Estimates, from a fitted model

For each compound: ML-estimated bandgap [eV]; ML-estimated point of fusion [kelvin]; ML-estimated Debye temperature [K]; ML-estimated low-frequency dielectric constant; ML-estimated high-frequency dielectric constant
Pb0.25Zn0.75Se, 1.87 1217 195 15 7.6
BaCa$_{0.9}$Bi$_{0.1}$O$_3$, 2.72 1683 348 15 3.62
Ru$_{0.9}$Cu$_{0.1}$S$_{1.96}$, 1.03 1585 465 17 14.2
Ti$_4$B$_5$O$_{15}$ [P-3c1, No. 165], 3.57 1369 672 17 4.22
Eu$_2$SrGe$_2$S$_6$O, 2.26 1356 256 10 4.77
Br$_3$CrSn, 1.52 654 148 10 5.2
SnAl$_6$Se$_{10}$, 2.86 1291 235 12 5.7
AgTiScTe$_4$, 0.05 1206 174 30 15.4